Machine-learning estimates, not calculations

HfO$_{2}$ in Pca2$_{1}$, #29, La-Cu pair (La$_\text{Hf}$–Cu$_\text{Hf}$) by surrogate DFT-HSE06 → binding energy (positive if they attract) (Fermi level at the host's own trapped hole's level) 0.88 eV